Estimates from a network trained on simulations for known or invented materials:

Y2GeI2 (space group P-3m1) (at 300 K) was studied in ML-r²SCAN+rVV10, where its isotope-pure lattice thermal conductivity (LTC) equals 5.0 W m⁻¹ K⁻¹.

tetragonal TbPdAs (space group P422) was studied in ML-r2SCAN (remark: 4f levels left out), where its estimated E_gap equals 0.00 eV.

Within ML-HSE06 + spin-orbit coupling, the ZnMgS (Zn content 6.25%)/InAlP (In content 18.75%) interface, coherently strained to (001)-oriented GaAs (remark: this method failed a lab check) is found to have a CBO (second layer − the first layer) of -0.49 eV.

ZnAu2F8 (space group P21/c) was studied in ML-r2SCAN, where its estimated E_gap equals 2.29 eV.

trigonal CsCa₂NH₂ (space group P3̄m1) was studied in ML-HSE06, where its estimated E_gap equals 2.16 eV.

Within ML-r2SCAN, tetragonal PtCo₂In₄ (113) (space group P4/mmm) is found to have a work function of 4.34 eV.

Within ML-r²SCAN+rVV10, a Nb(110) coating on diamond-structured C(111) (remark: this method failed a lab check) is found to have an interface separation energy of 2.93 J/m^2.

tetragonal SnPd₈ (301) (space group I4/mmm) was studied in ML-RPBE, where its RPBE adsorption energy of C equals 2.21 eV.

Within ML-r2SCAN, Sc10Ti7Sb3S11 (space group I4/mmm) is found to have an estimated E_gap of 0.00 eV.

Pb(111) on LiF(110) (rock salt structure) was studied in ML-r²SCAN+rVV10 with HSE06 band edges, where its n-type SBH equals 5.95 eV.

Within ML-r2SCAN, VMnSi4 (space group P6422) is found to have a formation energy from the elements of -0.33 eV per atom.

orthorhombic ZrSe₃ (space group Cmcm) was studied in ML-HSE06, where its high-frequency dielectric constant ε∞ equals 8.7.

Within ML-r²SCAN+U, monoclinic Cu₃Pa₇O₁₉ (space group C2) is found to have an incompressibility of 148 GPa.

SrGe4S5 (space group C2/m) was studied in ML-HSE06, where its estimated E_gap equals 0.95 eV.

a Pm3̄m AuZn(100)/Fm3̄m HfO₂(111) junction was studied in ML-r²SCAN+rVV10 (remark: this method failed a lab check), where its work of separation per unit area equals 0.93 J/m^2.

Within ML-r²SCAN+rVV10 with HSE06 band edges, P6₃/mmc BN(0001) deposited on R3̄ La₄Ti₃O₁₂(101̄4) is found to have a VBO (film − the substrate) of 0.10 eV.